Machine-learning estimates, not calculations

compound; case; method; result
silicon; Cd on a lattice site complexed with Bi on a lattice site (CdSi–BiSi); ML-DFT-HSE06; binding energy (positive if they attract) (Fermi level at mid-gap) 0.94 eV
monoclinic gallium oxide; Zn substituting for Ga complexed with Si substituting for O (ZnGa–SiO); estimated DFT-HSE06; binding energy (positive if they attract) (Fermi level at the host's own trapped hole's level) 3.88 eV
indium phosphide; Sb substituting for In complexed with S substituting for P (SbIn–SP); ML-predicted DFT-HSE06; binding energy (positive if they attract) (S_P(+1) + Sb_In(+2) → S_P–Sb_In(+3)) -1.04 eV
monoclinic zirconia; Ga substituting for Zr complexed with Cd substituting for Zr (GaZr–CdZr); surrogate DFT-HSE06; binding energy (positive if they attract) (between neutral defects) 1.05 eV